Rough figures, taken from calculations and perturbed at random

When S incorporated on the N sublattice complexed with C incorporated on the B sublattice in BN (F$\bar{4}$3m, No. 216) is calculated with approximate HSE06 (remark: C_B–S_N can rearrange into a lower defect), the ε(2+/+) − E$_{v}$ is 4.33 eV.

We ran approximate HSE06 on Mn on Ga's site next to interstitial F in wurtzite GaN (P63mc) (remark: Mn_Ga–F_i can rearrange into a lower defect) and found that its ε(−/2−) − E$_{v}$ is 2.81 eV.

We ran approximate HSE06 on a carbon divacancy in 3C-CSi (F$\bar{4}$3m, No. 216) and found that its ε(3+/2+) − E$_{v}$ is 0.75 eV.

When Ca incorporated on the Hf sublattice complexed with C incorporated on the O sublattice in baddeleyite-type HfO$_{2}$ is calculated with approximate HSE06 (remark: the host may rearrange around C_O–Ca_Hf(+1)), the ε(+/0) − E$_{v}$ is 3.53 eV.

When Sc on Hf's site next to Y on Zr's site in HfZrO4 (Pc) (an ordered alloy) is calculated with approximate HSE06 (remark: the host may rearrange around Sc_Hf–Y_Zr(+1)), the ε(+/0) − E$_{v}$ is 0.92 eV.

We ran approximate HSE06 on a N vacancy complexed with Y incorporated on the Al sublattice in AlN and found that its ε(3+/2+) − E$_{v}$ is 0.84 eV.

When Mg on Cu's site next to Zn on Cu's site in Cu2O (Pn-3m) is calculated with approximate HSE06 (remark: the host may rearrange around Mg_Cu–Zn_Cu(+1); the host may rearrange around Mg_Cu–Zn_Cu(0)), the ε(+/0) − E$_{v}$ is 0.68 eV.

We ran approximate HSE06 on C incorporated on the P sublattice complexed with C incorporated on the P sublattice in InP and found that its ε(2+/2−) − E$_{v}$ is 1.13 eV.

When an O self-interstitial complexed with Si incorporated on the Y sublattice in cubic O$_{3}$Y$_{2}$ (Ia$\bar{3}$, No. 206) is calculated with approximate HSE06, the ε(+/−) − E$_{v}$ is 1.89 eV.

When an interstitial O atom complexed with Si on the N site in beta-N$_{4}$Si$_{3}$ (P6$_{3}$/m, No. 176) is calculated with approximate HSE06 (remark: Si_N–O_i(+3) can rearrange into a lower defect; the host may rearrange around Si_N–O_i(+3); Si_N–O_i(+1) can rearrange into a lower defect; the host may rearrange around Si_N–O_i(+1); Si_N–O_i can rearrange into a lower defect), the ε(3+/+) − E$_{v}$ is 0.83 eV.

We ran approximate HSE06 on a cadmium divacancy in CdTe (remark: v_Cd–v_Cd(0) can rearrange into a lower defect; the host may rearrange around v_Cd–v_Cd(0); v_Cd–v_Cd can rearrange into a lower defect) and found that its ε(0/2−) − E$_{v}$ is 1.15 eV.

We ran approximate HSE06 on N incorporated on the O sublattice complexed with Al incorporated on the In sublattice in c-In$_{2}$O$_{3}$ and found that its ε(+/0) − E$_{v}$ is 2.26 eV.